# ML estimates for possibly hypothetical materials (not calculations)

ML-r2SCAN+rVV10 with HSE06 band edges gives the 1T-TaSe2–single-layer SnS interface (remark: this method failed a lab check) an electron barrier of 1.73 eV.

ML-r2SCAN+rVV10 gives Sn(100) deposited on CoSi(110) (FeSi type) (remark: this method failed a lab check) a work of separation of 1.55 J/m².

ML-r2SCAN+rVV10 with HSE06 band edges predicts that the Lu(10-11)/SnSe2(0001) interface (remark: this method failed a lab check) has an electron barrier of 0.21 eV.

ML-r2SCAN+rVV10 gives RuAl(110) deposited on HfC(110) (rock salt type) (remark: this method failed a lab check) a work of separation of 4.42 J/m².

ML-RPBE predicts that the Nb2W3Mo2 (10-11) surface in #166 has an adsorption energy of N by RPBE of -1.68 eV.

ML-r2SCAN gives Zn7In2Te9 in #156 a shear modulus of 20.4 GPa.

ML-HSE06 gives amorphous As94Y6 oxynitride with 35% N (remark: a learned potential made the glass) an estimated gap with tail states of 3.24 eV.

ML-r2SCAN gives RbCaVS4 in #11 (temperature: 300) a mean lattice thermal conductivity with one isotope of each element at 300 K by the Boltzmann equation in r2SCAN of 0.63 W/(m K).

ML-r2SCAN predicts that Sr4UON4 in #87 (at 300 kelvin) has an isotopically pure lattice thermal conductivity of 4.5 W/(m K).

ML-r2SCAN+rVV10 with HSE06 band edges gives the HfSiS–single-layer PtSe2 interface (remark: this method failed a lab check) an electron barrier of 0.76 eV.

ML-r2SCAN+rVV10 gives amorphous Zn69Al31 oxide (remark: a learned potential made the glass) a Young's modulus of 99 GPa.

an ML model of the study of adsorption in HSE06+D4 (starting from r2SCAN's structures) predicts that the (010) surface of HfTi2P in Cmcm has an adsorption energy of H by HSE06+D4 of -1.22 eV.